Ba3RaZn4Se4O4 (space group #14) | ML-r²SCAN | conduction-band effective mass: 0.273 m₀
CsTlSiTeS2 (space group #12) | ML-r2SCAN+rVV10 | conduction-band effective mass: 1.00 m₀
KTlZnCu3BiS5 (space group Pmm2) | ML-r2SCAN+rVV10 | conduction-band effective mass: 0.46 m₀
FrPbICl2 (space group P4/mbm) | ML-r2SCAN+rVV10 | conduction-band effective mass: 0.273 m₀
NH4B3O5 (space group C2/c) | ML-r²SCAN | conduction-band effective mass: 0.60 m₀
CsLi3Br4 (space group Cmmm) | ML-r2SCAN+rVV10 | conduction-band effective mass: 0.38 m₀
MgI2 (space group Pnma) | ML-r2SCAN+rVV10 | conduction-band effective mass: 0.52 m₀
Si2O2H3Cl5 (space group #87) | ML-r2SCAN+rVV10 | conduction-band effective mass: 0.80 m₀
Ba3OSe2 (space group #164) | ML-r2SCAN+rVV10 | conduction-band effective mass: 0.49 m₀
RaAs2O6 (space group #5) | ML-r2SCAN+rVV10 | conduction-band effective mass: 0.51 m₀
KEuCu2F8 (space group #97) | ML-r²SCAN | conduction-band effective mass: 24.6 m₀
CsTlCdCl6 (space group P312) | ML-r2SCAN+rVV10 | conduction-band effective mass: 1.20 m₀